Machine-learning estimates, not calculations

Task: estimate the ML-estimated r2SCAN+rVV10 result for Nb₃Au(110) on orthorhombic BiVO₄(010) (remark: this method failed a lab check: work of separation).
Answer: work of separation 2.72 J/m²

Task: estimate the ML-estimated r2SCAN+rVV10 result for C2/m AlNbO4(20-1) on Cmc21 Rb2S3(010).
Answer: work of separation 0.62 J/m²

Task: estimate the ML-estimated r2SCAN+rVV10 result for BeSe(100) on AlN(112̄0).
Answer: work of separation 2.09 J/m²

Task: estimate the ML-estimated r2SCAN+rVV10 result for Li₂CN₂(101) on AgYTe₂(100).
Answer: work of separation 0.29 J/m²

Task: estimate the ML-estimated r2SCAN+rVV10 result for the Al₃Sc(111)/ZnF₂(110) interface (remark: this method failed a lab check: a work of adhesion's change between two substrates).
Answer: work of separation 0.97 J/m²

Q: What does ML-estimated r2SCAN+rVV10 give for I41md TaAs(101) on P21/c SrBiO3(10-1) (remark: this method failed a lab check: work of separation)?
A: The work of separation is 2.94 J/m².

Q: What does ML-estimated r2SCAN+rVV10 give for SrSn(010) on IrO₂(100)?
A: The work of separation is 2.39 J/m².

Task: estimate the ML-estimated r2SCAN+rVV10 result for SrHg(110) on Bi(011̄2).
Answer: work of separation 1.22 J/m²